Machine-learning estimates for materials that may not exist:

Y2Zn2Ga4Ge2Ir (Pnma) / ML-r2SCAN / B_0: 96 GPa
TeF2 (P212121) / ML-r²SCAN+rVV10 / B_0: 19.3 GPa
Hf3Ta6Mo5Ir18 (P4/mmm) / ML-r2SCAN / B_0: 305 GPa
ZrVGe2 (P4/nmm) / ML-r2SCAN / B_0: 130 GPa
Ni13Rh2 (P-1) / ML-r2SCAN / B_0: 215 GPa
CsH2F3 (P212121) / ML-r2SCAN / B_0: 15.2 GPa
HgV4Se10 (C2/m) / ML-r²SCAN+U / B_0: 29.2 GPa
PuTiNb3NiC5 (Fmm2) / ML-r2SCAN / B_0: 230 GPa
YTi2Al5 (I4/mmm) / ML-r2SCAN / B_0: 98 GPa
Ag2GaAl3 (P63/mmc) / ML-r2SCAN / B_0: 93 GPa
CeMgSi3N6 (P-42c) / ML-r2SCAN / B_0: 185 GPa
SrCo2Pt3 (P6/mmm) / ML-r2SCAN / B_0: 150 GPa